Estimates from a network trained on simulations for real and hypothetical materials

| compound | space group | method | ideal solar conversion efficiency of a 0.5 micron thick PV cell without phonon-assisted absorption [%] |
|---|---|---|---|
| RbNi3Bi7Se5O29 | P2_1 | ML-r²SCAN shifted to the HSE06 gap | 0.1 |
| Tl2ScPuS4 | Pca21 | ML-r²SCAN+rVV10 shifted to the HSE06 gap | 14.8 |
| AcMg3P3 | R-3 | ML-r²SCAN+rVV10 shifted to the HSE06 gap | 11.9 |
| Gd2OSeH2 | P6_3/m | ML-r²SCAN shifted to the HSE06 gap | 2.1 |
| C11H11Cl3O6Se | P2_1 | ML-r²SCAN+rVV10 shifted to the HSE06 gap | 0.2 |
| Na2CdSn2S6 | Cc | ML-r²SCAN shifted to the HSE06 gap | 4.6 |
| C12H6N4O2Zn | Pc | ML-r²SCAN+rVV10 shifted to the HSE06 gap | 2.8 |
| LuAl3Ga4Se4S4 | P63mc | ML-r²SCAN+rVV10 shifted to the HSE06 gap | 4.8 |
| C16In22Cl2N2O6PdS2 | P-1 | ML-r²SCAN+rVV10 shifted to the HSE06 gap | 20.6 |
| Rb3LuV2O8 | Ama2 | ML-r²SCAN shifted to the HSE06 gap | 0.0 |
| K(HF)(H2SbO4) | Pna2_1 | ML-r²SCAN shifted to the HSE06 gap | 0.0 |
| BaHfGe2TePbSe8 | Fdd2 | ML-r²SCAN+rVV10 shifted to the HSE06 gap | 21.1 |
| SrRh2(Nb2O7)2 | P-1 | ML-r²SCAN shifted to the HSE06 gap | 3.2 |
| ScTlO3 | P63cm | ML-r²SCAN shifted to the HSE06 gap | 7.2 |
| lithium metavanadate (LiVO3) | Pma2 | ML-r²SCAN shifted to the HSE06 gap | 0.1 |
| bazirite (barium zirconium silicate) | - | ML-r²SCAN shifted to the HSE06 gap | 0.1 |
| CsBi(TeO3)2 | C2/c | ML-r²SCAN shifted to the HSE06 gap + SOC | 0.1 |
| RbCdZnCl5 | R3m | ML-r²SCAN+rVV10 shifted to the HSE06 gap | 0.0 |
| Rb2CdSiTe4 | I-42m | ML-r²SCAN+rVV10 shifted to the HSE06 gap | 8.6 |
| C6H14Cl2N2O2Pt | Pc | ML-r²SCAN+rVV10 shifted to the HSE06 gap | 0.0 |
| barium molybdate (BaMoO4) | I4_1/a | ML-r²SCAN shifted to the HSE06 gap | 0.0 |
| Y2Zn2GeP2Se5 | R-3m | ML-r²SCAN+rVV10 shifted to the HSE06 gap | 14.4 |
| Rb3TlV4Sb4Br18Cl6 | R-3 | ML-r²SCAN+rVV10 shifted to the HSE06 gap | 10.0 |
| Ca2Al5Zn3P5S5 | R3m | ML-r²SCAN shifted to the HSE06 gap | 3.4 |